# Properties predicted by machine learning for real and hypothetical materials (not first-principles results)

| crystal | method | remark | electron barrier [eV] |
|---|---|---|---|
| Cu(100) (Fm3̄m)/InN(0001)A (P6₃mc) | ML-r²SCAN+rVV10 with HSE06 band edges | this method failed a lab check | -0.4 |
| Hf₃Al₃C₅(0001) (P6₃/mmc)/BeTe(110) (F4̄3m) | ML-r²SCAN+rVV10 with HSE06 band edges | this method failed a lab check | 1.3 |
| P4/mbm Hf3Ge2(100) on Pmc21 AlInN2(010) [wurtzite (10-10)], fit 2 | ML-r²SCAN+rVV10 with HSE06 band edges | this method failed a lab check | 0.4 |
| Hf(0001) (P6₃/mmc)/Hf₂N₂S(011̄1) (P3̄m1) | ML-r²SCAN+rVV10 with HSE06 band edges | this method failed a lab check | 0.0 |
| Pb(100) (Fm3̄m)/CaPtF₆(011̄2) (R3̄) | ML-r²SCAN+rVV10 with HSE06 band edges | this method failed a lab check | 1.0 |
| Pmmn Cu3Sn(100) on I-42d CuGaS2(110) | ML-r²SCAN+rVV10 with HSE06 band edges | this method failed a lab check | 1.1 |
| La(0001) (P6₃/mmc)/Ba₂TiSi₂O₈(110) (P4bm) | ML-r²SCAN+rVV10 with HSE06 band edges | this method failed a lab check | 0.9 |
| Hf₅Ge₃(101̄0) (P6₃/mcm)/CaZn₂P₂(101̄1) (P3̄m1) | ML-r²SCAN+rVV10 with HSE06 band edges | this method failed a lab check | 0.5 |